Formula & Space group & Functional & Remark & Result \\
\hline
a-(TiO2)0.847(Ta2O5)0.13(PbO)0.023 & - & ML-r²SCAN & a learned potential made the glass & static dielectric constant 28.2 \\
BaBiSe2F & P4/nmm, No. 129 & ML-r2SCAN+rVV10 & - & hole mass 0.37 m_e \\